Estimated by a model fitted to DFT

When orthorhombic Ti₃B₄(001)/FeB-type ZrGe(110) is calculated with estimated r²SCAN+rVV10, the ideal work of separation is 2.64 J/m2.

When Cmcm TiSi2(001) on P42/mnm GeO2(110) is calculated with estimated r²SCAN+rVV10 (remark: this method failed a lab check: work of separation), the ideal work of separation is 1.41 J/m2.

When tetragonal Ni₂B(110)/hexagonal Ta₂GaC(0001) is calculated with estimated r²SCAN+rVV10, the ideal work of separation is 5.27 J/m2.

We ran estimated r²SCAN+rVV10 on orthorhombic KNbO₃(100)/stannite Cu₂CdSnTe₄(001) and found that its ideal work of separation is 0.34 J/m2.

When R-3m PtCoO2(0001) on Pm-3m BaSnO3(100) is calculated with estimated r²SCAN+rVV10 (remark: this method failed a lab check: work of separation), the ideal work of separation is 3.48 J/m2.

When tetragonal Cs₂HgO₂(001)/cubic BaO(100) is calculated with estimated r²SCAN+rVV10, the ideal work of separation is 0.25 J/m2.

When hcp Os(101̄1)/B20 PdGa(110) is calculated with estimated r²SCAN+rVV10, the ideal work of separation is 4.17 J/m2.

We ran estimated r²SCAN+rVV10 on Mg(0001)/lithiophosphate-type Li₃PO₄(110) (remark: this method failed a lab check: a work of adhesion's change between two substrates) and found that its ideal work of separation is 0.39 J/m2.

When Cu(111)/FeB-type HfSi(111) is calculated with estimated r²SCAN+rVV10 (remark: this method has passed no lab check, and failed one on pairs that react), the ideal work of separation is 2.94 J/m2.

We ran estimated r²SCAN+rVV10 on Ag(111)/FeSi-type CoSi(001) (remark: this method has passed no lab check, and failed one on pairs that react) and found that its ideal work of separation is 2.2 J/m2.

When rutile IrO₂(110)/hexagonal Zr(101̄1) is calculated with estimated r²SCAN+rVV10, the ideal work of separation is 6.9 J/m2.

When cubic ZrC(100)/cubic CuI(110) is calculated with estimated r²SCAN+rVV10 (remark: this method failed a lab check: work of separation), the ideal work of separation is 0.97 J/m2.

We ran estimated r²SCAN+rVV10 on hexagonal TiSe(101̄0)/CrB-type NiB(010) and found that its ideal work of separation is 1.49 J/m2.

We ran estimated r²SCAN+rVV10 on rhombohedral RbTbSe₂(0001)/hexagonal BaAgSb(0001) and found that its ideal work of separation is 0.87 J/m2.

When bcc Mo(111)/α-SrUO₄(011̄2) is calculated with estimated r²SCAN+rVV10 (remark: this method failed a lab check: work of separation), the ideal work of separation is 2.27 J/m2.

When tetragonal Ta₂Ni(110)/tetragonal NbAs(001) is calculated with estimated r²SCAN+rVV10, the ideal work of separation is 4.94 J/m2.

We ran estimated r²SCAN+rVV10 on In(101)/N-terminated ε-Fe2N-type Ta₂N(0001) (remark: this method has passed no lab check, and failed one on pairs that react) and found that its ideal work of separation is 1.13 J/m2.

We ran estimated r²SCAN+rVV10 on bcc V(110)/orthorhombic Ca₂Sn(001) (remark: this method failed a lab check: work of separation) and found that its ideal work of separation is 2.05 J/m2.

When Fm-3m MgSe(100) on Fm-3m NaH(100) is calculated with estimated r²SCAN+rVV10, the ideal work of separation is 0.37 J/m2.

When anti-ThCr2Si2-type La₂BiO₂(101)/trigonal Ti₂O(011̄1) is calculated with estimated r²SCAN+rVV10, the ideal work of separation is 1.79 J/m2.

When rock-salt TbTe(100)/marcasite-type OsSb₂(010) is calculated with estimated r²SCAN+rVV10 (remark: this method failed a lab check: work of separation), the ideal work of separation is 1.19 J/m2.

When SiC(100) [F4̄3m]/cubic Ar(111) is calculated with estimated r²SCAN+rVV10, the ideal work of separation is 0.12 J/m2.

When monoclinic NbTe₂(201̄)/cubic AuZn(111) is calculated with estimated r²SCAN+rVV10, the ideal work of separation is 0.92 J/m2.

When cubic Co₂MnSi(211)/cubic PbTiO₃(100) is calculated with estimated r²SCAN+rVV10 (remark: this method failed a lab check: work of separation), the ideal work of separation is 1.74 J/m2.